Surrogate-model predictions

We ran estimated DFT-HSE06 on a P dopant on a S site next to an interstitial vanadium atom in 2H-moly disulfide in P63/mmc, No. 194 (remark: shallow levels aren't counted) and found that its (0/+) donor level above the valence band is 1.18 eV. We ran estimated HSE06 on interstitial Cl next to interstitial Cu in 2H-WS2 and found that its binding energy (positive if they attract) (between neutral defects) is 0.97 eV. When the C_O-Li_Hf pair in monoclinic HfO2 in P21/c is calculated with ML-HSE06, the reaction energy gain for C_O(+6) + Li_Hf(-1) → C_O–Li_Hf(+5) is 4.37 eV. We ran ML-predicted HSE06 on W substituting for Zr next to Y in place of one Zr atom in monoclinic ZrO2 (remark: shallow levels aren't counted) and found that its position of the +1/0 level above the VBM is 3.16 eV. We ran ML-estimated HSE06 on a single Zn interstitial and one Zr atom in place of a host Zn atom side by side in wurtzite ZnO in P63mc and found that its complex binding energy with E_F at the valence band's top is -1.74 eV. When Mo on Si's site next to Ti on Hf's site in hafnon, HfSiO4 is calculated with ML-predicted HSE06, the Fermi-level-dependent binding energy at the valence band's top is 0.06 eV. When the Mg_Si-Re_Si complex in quartz (SiO2) in P3221 is calculated with ML-estimated HSE06 (remark: shallow levels aren't counted), the transition level above valence band (0/-1) is 3.39 eV. When vacancy-mediated Na diffusion in SiC in P63mc (4H, on C's site, paired with a vacancy of C, charge +1) is calculated with surrogate HSE06, the diffusion barrier is 4.71 eV. We ran surrogate HSE06 on Ca atom at an interstitial site in the +2 charge state in CdTe (zinc-blende) and found that its migration barrier is 0.93 eV. We ran ML-HSE06 on beryllium at an indium site paired with gallium in place of one oxygen atom in c-In2O3 and found that its binding energy (positive if they attract) (between neutral defects) is 3.02 eV. We ran ML-estimated HSE06 on the Mn_Al-O_N pair in w-AlN and found that its association energy for Mn_Al(-1) + O_N(0) → Mn_Al–O_N(-1) is 0.99 eV. We ran surrogate HSE06 on an extra Ga atom between lattice sites adjacent to substitutional P on the O site in β-Ga2O3 and found that its binding energy (positive if they attract) (Fermi level at the host's own trapped hole's level) is -2.88 eV. When migration of interstitial Fe in WSe2 in P63/mmc (bulk 2H, charge +3) is calculated with ML-r2SCAN, the migration enthalpy is 0.96 eV. We ran ML-estimated HSE06 on the N_B-Y_B complex in h-BN in P63/mmc (remark: shallow levels aren't counted) and found that its ε(+2/+1) − E_V is 0.71 eV. We ran ML-predicted HSE06 on Sc occupying one Al site next to the Mg_Al substitutional defect in theta-Al2O3 and found that its pair binding energy at total charge -1 is 0.05 eV. When I on the O site paired with a O vacancy in the +3 charge state in SrTiO3 in I4/mcm (tetragonal) is calculated with estimated r2SCAN, the migration barrier is 1.22 eV. We ran surrogate HSE06 on a single Ga vacancy adjacent to a single C interstitial in zinc-blende GaP in F-43m and found that its binding energy with pair and constituents neutral is 3.38 eV. We ran ML-predicted HSE06 on Te on Si's site next to interstitial Cr in silicon (remark: shallow levels aren't counted) and found that its transition level below conduction band (+2/+1) is 0.67 eV. We ran ML-predicted HSE06 on B on Ga's site next to interstitial Be in zinc-blende GaAs and found that its binding energy at E_F = the valence band's top is 0.14 eV. We ran ML-estimated DFT-HSE06 on gallium-site aluminum next to interstitial vanadium in alpha-GaN and found that its binding energy (positive if they attract) (Al_Ga(0) + vanadium_i(+2) → Al_Ga–vanadium_i(+2)) is 0.02 eV. When the Mn_i-Na_i pair in rutile GeO2 is calculated with ML-estimated HSE06 (remark: shallow levels aren't counted), the (+3/+2) level measured from the valence band maximum is 1.96 eV. We ran ML-HSE06 on phosphorus substituting for hafnium next to a copper interstitial in Hf0.5Zr0.5O2 in hafnia's polar orthorhombic form, with Hf and Zr in alternate (001) planes (remark: shallow levels aren't counted) and found that its E(0/-2) − E_VBM is 4.66 eV. When O in interstitial configuration carrying total charge 0 in C in Fd-3m (diamond-cubic) is calculated with surrogate r2SCAN, the migration energy is 3.29 eV. We ran surrogate HSE06 on the Mg_Ca substitutional defect adjacent to the Mn_Ca substitutional defect in fluorite CaF2 and found that its complex binding energy with E_F at the conduction band's bottom is 0.08 eV. We ran ML-predicted HSE06 on a complex of one Cl atom in place of a host As atom and the Ge-on-In substitution at nearest-neighbour separation in In0.5Ga0.5As, with In and Ga in alternate (001) planes (the real alloy is mostly random) (remark: shallow levels aren't counted) and found that its ε(+2/+1) − E_V is 0.07 eV. When W on Al moving with a neighbouring V_Al with charge -2 in AlAs (zinc-blende) is calculated with estimated r2SCAN, the migration barrier is 2.26 eV. We ran ML-r2SCAN on the +1 state of diffusing Pd interstitials in SnO2 (rutile) and found that its migration barrier is 0.33 eV. We ran surrogate r2SCAN on interstitial Ta atoms, q = +3 in rutile TiO2 and found that its activation energy for migration is 1.74 eV. When a Ga_N substitution next to a Ti_Si substitution in β-Si3N4 is calculated with ML-estimated HSE06, the complex binding energy, Ga_N(+3) + Ti_Si(0) → Ga_N–Ti_Si(+3) is 1.56 eV. When a nearest-neighbor pair of interstitial Mn and a K interstitial in cubic Y2O3 in Ia-3 is calculated with estimated HSE06, the association energy for K_i(+1) + Mn_i(+3) → K_i–Mn_i(+4) is -0.66 eV. When one F atom in place of a host O atom adjacent to the Ag-on-La substitution in rhombohedral LaAlO3 is calculated with surrogate HSE06, the pair binding energy (Ag_La(0) + F_O(+1) → Ag_La–F_O(+1)) is 0.33 eV.